# Estimates from a network trained on simulations for known or invented materials

ML-r²SCAN run on Sc2CdS4 (I-4m2), (110) surface finished: surface energy per unit area = 0.61 J/m^2
ML-r²SCAN run on HfSc2TaTi2Mo2W (P3) finished: K_0 = 137 GPa
ML-r2SCAN with HSE06 band edges run on MgSiAs2 (I-42d), Cd on Si's site, in the growth that favours it most (remark: further charges may be stable) finished: formation energy (E_F = E_g/2) = 1.60 eV
ML-r2SCAN+rVV10 with HSE06 band edges run on Sr2YSb3Te8 (C2/m), Mg-for-Sb substitution (remark: further charges may be stable) finished: (-1/0) CTL above the VBM = 0.00 eV
ML-r²SCAN run on PtFe5O8 (R-3m) finished: ΔE_f = -1.43 eV per atom
ML-r²SCAN run on ZrAsO4F (C2/m) (remark: without LO-TO splitting) finished: highest optical phonon frequency at Γ = 971 cm-1
ML-r²SCAN run on AuIn2Tl (R3m) finished: plasma energy = 7.12 eV
ML-r²SCAN run on RhSc/amorphous ZrO2 interface (remark: a learned potential made the glass; this method failed a lab check) finished: effective work function = 3.72 eV
ML-LDA run on Np4Se3S (R-3m) finished: shear modulus G = 42.8 GPa
ML-PBE0 run on MgSnO3 (R-3) finished: static dielectric constant = 10.0
ML-r²SCAN run on BaAlF6 (P2/c), calculated at 300 K finished: lattice thermal conductivity κ_l in the absence of isotopic disorder = 1.50 W m⁻¹ K⁻¹
ML-r²SCAN run on Ca2Al2P3RhO14 (P-1) finished: high-frequency relative permittivity = 3.15
ML-r²SCAN run on Sc2O2Te(10-12) slab (P63/mmc), from the bulk band edges finished: E_vac − E_VBM = 3.72 eV
ML-r2SCAN+rVV10 run on Cr(110) on Mo5Si3(101) (W5Si3 structure) (remark: this method failed a lab check) finished: work of interfacial separation per unit area = 4.34 J/m^2
ML-r²SCAN run on MgInAlO4(10-14) slab (R3c) finished: surface energy per unit area = 1.54 J/m^2
ML-r²SCAN run on amorphous 88Ga2O3–12La2O3 (mol%) (remark: a learned potential made the glass) finished: formation energy = -2.42 eV per atom
ML-GW (G0W0@HSE06) run on KNa2Cl3 (Cmcm) finished: estimated VBM–CBM gap = 8.66 eV
ML-r²SCAN run on amorphous 37.9La2O3–62.1SiO2 (mol%) (remark: a learned potential made the glass) finished: formation energy = -3.41 eV per atom
ML-r2SCAN+rVV10 run on amorphous Ta80Zr20 oxide (remark: a learned potential made the glass) finished: formation energy = -3.14 eV per atom
ML-r²SCAN run on ZnS(110)/TiAl3 interface finished: interfacial energy γ = 0.75 J/m^2
ML-r2SCAN with hybrid band edges run on amorphous Ga2O3 on InGaAs2 (remark: a learned potential made the glass; this method failed a lab check) finished: ΔE_c (insulator minus the semiconductor) = 0.67 eV
ML-r2SCAN+rVV10 run on BiZnO2I (P21/m) finished: shear modulus G = 20.1 GPa
ML-r²SCAN run on U2BCu3Al4 (P-4m2) finished: shear modulus G = 63 GPa
ML-r2SCAN+rVV10 with HSE06 band edges run on P21/c NdS2(010) on Fd-3m ZnRh2O4(100) (remark: 4f levels left out) finished: valence band offset (film relative to the substrate) = 0.59 eV